# Predictions of a model fitted to DFT for known or invented materials

With ML-DFT-r2SCAN, we obtain for a-SiO2/a-HfO2 (oxide layer: 75% Ti + 25% Zr) (remark: a learned potential made the glass; this method failed a lab check; the HfO2 is largely crystalline) a V_t shift of -0.066 V.
With ML-DFT-r2SCAN, we obtain for the (010) surface of Ba5In15Cu2Sn3 (space group Pmmm) a surface energy per unit area of 0.52 J/m².
Calculations on monoclinic NaIO4·H2O (space group C2/c, #15) with ML-DFT-r2SCAN yield a m_h* of 8.0 mₑ.
With ML-r2SCAN+D3, we obtain for amorphous As58Ge10S32 (remark: a learned potential made the glass) a formation energy of -0.01 eV/atom.
With ML-DFT-r2SCAN, we obtain for orthorhombic AlGa3Ni4Pd4Au12 (space group Cmmm, #65) a shear modulus of 35.2 GPa.
With ML-DFT-r2SCAN, we obtain for tetragonal SrLi4P3 (space group P4/mmm, #123) an intraband plasma energy at the r2SCAN level of 2.35 eV.
Calculations on RuO2 on ZnO(0001) with ML-DFT-r2SCAN yield an interfacial energy σ of 1.26 J/m².
With ML-DFT-r2SCAN, we obtain for a-Ti78Hf12V10 (remark: a learned potential made the glass) a formation energy of 0.14 eV/atom.